## Sr2Pt2Rh3Bi (space group Cm)
ML-r²SCAN results
bulk modulus K: 105 GPa

## glassy Ga-Al-Si-Mg-O (cation ratio Ga:Al:Si:Mg = 44:29:16:11)
ML-r²SCAN results
remark: a learned potential made the glass
static relative permittivity: 9.0

## triclinic TiPtTeO6 (space group P-1, #2)
ML-r²SCAN results
modulus of rigidity (G): 57 GPa

## tetragonal Mg2CdZn2Te5 (magnesium cadmium zinc telluride) (space group I-4m2, #119), substitutional Cu on the Zn site (Cu_Zn)
ML-r²SCAN+rVV10 with HSE06 band edges results
remark: further charges may be stable
trap level E_t − E_v (0/−): 0.52 eV

## LaCuAs (space group P63/mmc), (0001) surface
ML-r²SCAN results
work function Φ: 2.34 eV

## triclinic C16H14Cl2W2N6O5 (space group P-1, #2)
ML-HSE06 results
estimated bandgap energy: 2.92 eV

## 1L PdSe2 on an Ir (110) electrode
ML-r²SCAN+rVV10 results
unrelaxed interfacial cleavage energy: 3.27 J/m^2

## NiIn2TiO6 (space group R3)
ML-r²SCAN+U results
electron band mass: 0.46 m0

## LaGaSe3 (space group Pna21)
ML-r²SCAN results
electronic contribution to the dielectric constant: 7.61

## YP (100)/cubic ZnS (110) interface, lattice match 2
ML-r²SCAN+rVV10 with HSE06 band edges results
remark: this method failed a lab check
n-type Schottky barrier height: 1.56 eV

## glassy gallium-germanium-silicon-selenium-sulfur (4 at.% Ga, 43 at.% Ge, 7 at.% Si, 21 at.% Se and 25 at.% S)
ML-r²SCAN+D3 results
remark: a learned potential made the glass
form. energy: -0.18 eV/atom

## cubic CaMnCr3AsAuSe11 (space group Fm-3m, #225)
ML-r²SCAN+rVV10 results
bulk modulus K: 68 GPa

## trigonal Co2P2S7 (space group P31m, #157)
ML-r²SCAN results
estimated bandgap energy: 0.99 eV

## rhombohedral Cu2RhSe5 (copper rhodium selenide) (space group R3m, #160)
ML-r²SCAN results
enthalpy of formation: -0.21 eV/atom

## β-(InxGa1−x)2O3 (x = 0.125)–β-AlGaO3 heterointerface, coherently strained to (010)-oriented β-Al1.25In0.25Ga0.5O3
an ML model of a dielectric-dependent hybrid + SOC results
remark: this method failed a lab check
valence band step from β-AlGaO3 to β-In0.25Ga1.75O3: 0.00 eV

## glassy Sr-Al-Mg-Si-O (cation ratio Sr:Al:Mg:Si = 33:25:21:21)
ML-HSE06 results
remark: a learned potential made the glass
estimated energy gap including band tails: 4.98 eV

## cubic Rb2LiSbF6 (space group Fm-3m, #225), F diffusion via vacancies, ion charge: -1, path: the easiest
ML-r²SCAN on a learned potential's paths results
E_mig: 0.22 eV

## hexagonal Ti2BSb (space group P63/mmc, #194), (10-10) surface
ML-r²SCAN results
E_surf: 1.38 J/m^2

## monoclinic Zn2MnTc2O8 (zinc manganese technetium oxide) (space group C2/c, #15)
ML-r²SCAN+U and HSE06 results
electronic contribution to the dielectric constant: 5.92

## rhombohedral Y6IrO12 (yttrium iridium oxide) (space group R-3, #148)
ML-r²SCAN and PBEsol+U results
static dielectric constant ε_0: 20.8

## hexagonal MgB10N10 (space group P63/mmc, #194), (21-30) surface, from the bulk band edges
ML-r²SCAN results
IP: 5.29 eV

## Ba2Sr2CaSn5O15 (space group Pm)
ML-r²SCAN results
average LTC at 300 K excluding isotope scattering, from r2SCAN Boltzmann transport calculations: 3.5 W/(m K)

## rhombohedral TaW2C2 (tantalum tungsten carbide) (space group R-3m, #166), (11-23) surface
an ML model of the study of adsorption in HSE06+D4 (starting from r²SCAN's structures) results
HSE06+D4 adsorption energy of oxygen: -1.52 eV

## rhombohedral Rb2K12Se7 (rubidium potassium selenide) (space group R-3, #148), Rb-on-Se antisite defect (Rb_Se)
ML-DD-RSH-CAM results
remark: further charges may be stable
trap level E_t − E_v (0/−): 4.20 eV